# Values estimated by a neural network

ML-r2SCAN+rVV10 shifted to the HSE06 gap run on LaLuAsICl8 (P-1) finished: refractive index at long wavelengths = 1.93
ML-r2SCAN shifted to the HSE06 gap run on Ge1 O4 Zn2 (Pnma) finished: refractive index at long wavelengths = 1.76